Estimates, from a fitted model

Each compound, then its ML-estimated room-temperature thermal conductivity [W m⁻¹ K⁻¹]
KAg5Te3: 0.21
Al6 Gd2 O22 Si1 Sr8: 1.6
Ga$_{1.9}$Sn$_{0.1}$O$_{3}$: 7.3
Fe1 Ga1 O6 Te1: 10
Ga1 Rh3: 20
strontium selenogallate (SrGa$_{2}$Se$_{4}$): 1.4
Ba$_{0.5}$Ca$_{0.5}$O: 3.0
In$_{0.3}$V$_{0.7}$Ag$_{0.2}$Te$_{2}$Cu$_{0.75}$: 1.3
Br4 Co1 Na2: 1.0
Nb$_{0.98}$Ta$_{0.02}$C [Fm$\bar{3}$m]: 63
Al3Nd8Sb6P9: 9
Sn$_{0.81}$Si$_{1.19}$: 25
Ag2 As2 Na3 S10 Sb3: 0.55
Tl3Cr2Se4: 0.8
Li0.3Fe0.92Co0.08S2: 4.5
Dy1 Li1 Se2: 2.2
H2 S2 Sr1: 3.9
As2 Sm6 Sr1 [P$\bar{6}$2m]: 2.8
LiErBi: 3.1
F2 O6 Pt1 Ta2: 3.6
Ce1 P12 Pt4: 9
Zn$_{0.98}$Be$_{0.02}$Se: 9
Fe6 O14 W1 Zn3: 5.1
Mg$_{1.2}$Tm$_{0.001}$Mo$_{0.799}$S$_{4}$: 3.4
B1 Cd1 In1 S4: 1.6
Cs4 Hg1 I6: 0.36
Er2 Gd2 Lu2 O21 Si6: 3.3
As2 Li1 Sb1 [Fm$\bar{3}$m]: 3.8
La1 O1 Rh1 S2: 2.9
KFe$_{1.73}$Co$_{0.27}$As$_{2}$: 2.7
CeCo1.9Ni0.1In: 3.2
Bi2 Mg1 O4: 2.2